Approximate values from a learned model for real and hypothetical materials (not calculations).

crystal & symmetry & functional & remark & estimated VBM–CBM gap [eV] \\
\hline
Cs2GeSe3 & C2/m & ML-GW (G₀W₀@r2SCAN) & - & 3.63 \\
Li$_{4}$SnSe$_{4}$ & Cmcm, no. 63 & ML-HSEsol & - & 2.55 \\
CsLu$_{2}$CuSe$_{4}$ & Cmcm, no. 63 & ML-HSE & - & 1.76 \\
BaHgCl2F2 & P4/mmm, no. 123 & ML-HSE & - & 3.18 \\
Pb$_{3}$In$_{4}$O$_{12}$ & P$\bar{1}$, no. 2 & ML-HSE & - & 1.27 \\
Fr$_{2}$TiTeS$_{2}$ & Cmcm, no. 63 & ML-HSE & - & 1.69 \\
Bi3Te6As3P2 & Pm & ML-DD-r2SCANH with spin-orbit coupling & - & 0.33 \\
Ca$_{2}$Y$_{2}$O$_{5}$ & P$\bar{1}$, no. 2 & ML-HSE & - & 5.46 \\
Ni$_{3}$SbAsO$_{8}$ & Pccn, no. 56 & ML-HSE & - & 3.06 \\
TmSb3O6 & R3m & ML-HSE & 4f levels left out & 3.57 \\
Ba6Sr4V6O25 & P3 & ML-HSE & - & 4.18 \\
Ba$_{2}$Ag$_{2}$TeSeF$_{2}$ & P4mm, no. 99 & ML-GW (G₀W₀@HSE06) & - & 2.77 \\
SrCa2La9Sb3Te8Se4 & C2/m & ML-HSE & - & 0.63 \\
AcBaAl$_{11}$O$_{19}$ & P6$_{3}$mc, no. 186 & ML-HSE & - & 6.43 \\
Ca$_{2}$Ti$_{4}$Cu$_{2}$Se$_{9}$O$_{3}$ & P2$_{1}$2$_{1}$2$_{1}$, no. 19 & ML-G0W0 with spin-orbit coupling & - & 0.88 \\
Zr$_{3}$(P$_{2}$S$_{6}$)$_{2}$S$_{2}$ & C2/m, no. 12 & ML-HSE & - & 2.22 \\
AgZnGaSe3 & I-42d & ML-HSE06 with spin-orbit coupling & - & 1.45 \\
RbPF$_{6}$ & Fm$\bar{3}$m, no. 225 & ML-GW (G₀W₀@r2SCAN) & - & 11.26 \\
SrAuScSe$_{2}$S & Cmcm, no. 63 & ML-HSE & - & 1.74 \\
spinel Y$_{2}$ZnS$_{4}$ & - & ML-HSE06+D3 & - & 1.60 \\
BaAl$_{2}$Ge$_{2}$O$_{8}$ & C2/c, no. 15 & ML-HSE & - & 5.93 \\
Ni(OH)F & R3m, no. 160 & ML-HSE & - & 5.18 \\
KBiMg$_{6}$S$_{8}$ & P$\bar{3}$m1, no. 164 & ML-HSE & - & 2.33 \\
SrPbZrPoO$_{6}$ & C2/c, no. 15 & ML-HSE & - & 3.08 \\
CuGaGe$_{2}$Sb$_{4}$ & I$\bar{4}$2m, no. 121 & ML-HSE & - & 0.00 \\
Ag$_{3}$B$_{7}$O$_{13}$Cl & Pmn2$_{1}$, no. 31 & ML-DD-r2SCANH with spin-orbit coupling & - & 2.54 \\
PaSnCl$_{6}$ & C2/m, no. 12 & ML-HSE & - & 2.98 \\
MgSn$_{23}$ & Pm$\bar{3}$n, no. 223 & ML-HSE & - & 0.29 \\
Sr$_{3}$GaP$_{3}$ & Pnma, no. 62 & ML-HSE & - & 1.24 \\
RaBa$_{2}$Y$_{6}$O$_{12}$ & P$\bar{6}$, no. 174 & ML-HSE & - & 4.51 \\
La3In15GaAg3Mo3 & F-43m & ML-HSE & - & 0.00 \\
NiIn$_{2}$S$_{4}$ & C2/m, no. 12 & ML-HSE & - & 2.04 \\